Surrogate-model predictions

ML-estimated r2SCAN+rVV10 predicts that β-Ta₂N(112̄1̄) grown on bcc Na(100) has an ideal work of separation (W_sep) of 1.1 J/m². ML-estimated r2SCAN+rVV10 gives Fm-3m ThN(100) on Pm-3m ScF3(100) (remark: this method failed a lab check: work of separation) an ideal work of separation (W_sep) of 0.9 J/m². ML-estimated r2SCAN+rVV10 gives trigonal IrGe₄(101̄1) grown on cubic LaTe(100) an ideal work of separation (W_sep) of 1.6 J/m². ML-estimated r2SCAN+rVV10 predicts that cubic ScS(100) grown on cubic HoTl(110) has an ideal work of separation (W_sep) of 1.3 J/m². ML-estimated r2SCAN+rVV10 gives bcc Na(111) grown on hexagonal WC(101̄1) an ideal work of separation (W_sep) of 1.3 J/m². ML-estimated r2SCAN+rVV10 predicts that P4/mmm MnPt(110) on I4/mcm W2B(211) has an ideal work of separation (W_sep) of 4.3 J/m². ML-estimated r2SCAN+rVV10 gives hexagonal K₃Bi(101̄0) grown on orthorhombic TcP₃(100) an ideal work of separation (W_sep) of 0.7 J/m². ML-estimated r2SCAN+rVV10 predicts that Pm-3m VTc(111) on P63/mmc MoSe2(0001) (remark: this method failed a lab check: work of separation) has an ideal work of separation (W_sep) of 1.4 J/m². ML-estimated r2SCAN+rVV10 predicts that cubic LaPb₃(110) grown on η′-Cu₆Sn₅(100) has an ideal work of separation (W_sep) of 1.6 J/m². ML-estimated r2SCAN+rVV10 gives Fm-3m Cu(100) on Fd-3m ZnAl2S4(100) (remark: this method failed a lab check: work of separation) an ideal work of separation (W_sep) of 1.4 J/m². ML-estimated r2SCAN+rVV10 predicts that C2/m CuAl(11-2) on R-3m LiRhO2(10-14) (remark: this method failed a lab check: work of separation) has an ideal work of separation (W_sep) of 2.5 J/m². ML-estimated r2SCAN+rVV10 gives cubic ScAl₃(110) grown on hexagonal Co(101̄1) an ideal work of separation (W_sep) of 3.5 J/m².